These calculated values have been blurred a little, so none is exact

garnet Al₅Y₃O₁₂, interstitial germanium diffusion, 2+ charge state by approximate HSE => migration barrier E_m in the [1 1 1̄] direction 1.14 eV
rock-salt MgO, interstitial sulfur diffusion, 2+ charge state by approximate r²SCAN => migration energy for two-dimensional diffusion in the (1 1 1) plane 0.21 eV